Machine-learning estimates, not calculations

orthorhombic SrV₂O₆(100) deposited on cubic PbS(111) / surrogate r2SCAN+rVV10 / W_sep: 0.34 J m-2